A fitted model's guesses for possibly hypothetical materials

ML-r²SCAN with HSE06 band edges predicts that a ScSn2/CdSe(0001) stack (remark: this method failed a lab check) has an n-type SBH of -0.53 eV.